ML estimates (not simulated directly)

- La (001) on YF₃ (010): ML-r2SCAN+rVV10 with HSE06 band edges Φ_Bn 2.35 eV
- AuCr₃Pd (No. 8), (134) face: ML-r²SCAN γ_surf 1.69 J/m2
- Ir₁₃V₂ (No. 167): ML-r²SCAN shear modulus μ 217 GPa
- Cr₂F₈FePb (No. 12), vacancy-mediated fluorine self-diffusion, ion charge: -1, path: the easiest: ML-r2SCAN+U on a learned potential's paths diffusion energy barrier 0.32 eV
- Bi₃Ca₂Mg₃Rh₂Sr₂ (No. 189): ML-r²SCAN enthalpy of formation -0.69 eV atom⁻¹
- junction between Al₀.₆₂₅Ga₀.₃₇₅As₀.₅P₀.₅ and GaAs on GaAs₀.₃₇₅P₀.₆₂₅(110): ML-HSE06 + SOC (remark: this method failed a lab check) band offset VBM(first layer) − VBM(second layer) -0.72 eV
- Fe5Pt4 (I4/mmm), (111) surface: ML-r²SCAN electron work function 4.53 eV
- Mg₄Pd₂₃PtSn₂ (No. 12): ML-r²SCAN shear modulus μ 47.9 GPa
- N₃Th₂Zr₂ (No. 12), (101̄) face: ML-r²SCAN electron work function 2.78 eV
- AuGa2 on BP(001): ML-r²SCAN interfacial energy σ 0.94 J/m2
- LiNaSe₂Zn (No. 156): ML-r2SCAN+rVV10 isotopically pure average lattice thermal conductivity at 300 K (r2SCAN, BTE) 2.83 W/m-K
- CuPd (No. 123), (101) face: ML-r²SCAN electron work function 5.01 eV
- BeC₂N₄Zn (No. 199), beryllium-on-nitrogen antisite defect (BeN): ML-HSE (remark: further charges may be stable) E(+/0) - E_VBM 3.03 eV
- crystalline Nb₃HfC₄ deposited on a-Al₂O₃, with 2 O/nm² at the interface: ML-r²SCAN (remark: a learned potential made the glass; this method failed a lab check) effective metal work function 5.01 eV
- As₂Se₅Sr₂ (No. 46): ML-r2SCAN+rVV10 estimated band gap 0.59 eV
- amorphous silicon niobium zirconium tellurium oxide (Si₀.₆Nb₀.₂₈Zr₀.₀₇Te₀.₀₅O₂.₁₄): ML-r2SCAN+rVV10 (remark: a learned potential made the glass) mass per unit volume 3.13 g/cm³